Approximate values: calculated results with some random noise added.

Within the approximate HSE06 + spin-orbit coupling approximation, the ΔE_c (Si0.5Ge0.5 relative to Si0.8125Ge0.15625Sn0.03125) for Si0.8125Ge0.15625Sn0.03125/Si0.5Ge0.5, strained to Si0.5Ge0.5 (001) takes the value about 0.04 eV.
For the ΔE_c (AlAs0.625P0.375 relative to In0.6875Al0.3125P) of In0.6875Al0.3125P/AlAs0.625P0.375, strained to GaAs (001), approximate HSE06 + spin-orbit coupling yields -0.64 eV.
Q: What is the approximate HSE06 + spin-orbit coupling ΔE_c (ZnS0.4375Te0.5625 relative to GaAs0.5625Sb0.4375) for GaAs0.5625Sb0.4375/ZnS0.4375Te0.5625, strained to GaAs0.5625Sb0.4375 (110) (remark: this method failed a lab check: barrier for electrons)? A: 0.40 eV.
For AlAs/Al0.375Ga0.625As0.1875P0.8125, strained to GaAs (001), the ΔE_c (Al0.375Ga0.625As0.1875P0.8125 relative to AlAs) at the approximate HSE06 + spin-orbit coupling level of theory is about -0.04 eV.
Our approximate HSE06 + spin-orbit coupling estimate of the ΔE_c (In0.5Ga0.5P relative to Al0.4375Ga0.5625As) for Al0.4375Ga0.5625As/In0.5Ga0.5P, strained to GaAs (001) is -0.3 eV.
